Estimated by a model fitted to DFT

monoclinic gallium oxide, defect pair of rhenium incorporated on the gallium sublattice and interstitial gallium
functional: ML-predicted HSE06
remark: shallow levels aren't counted
(+3/+1) thermodynamic transition level above the valence band edge: 3.45 eV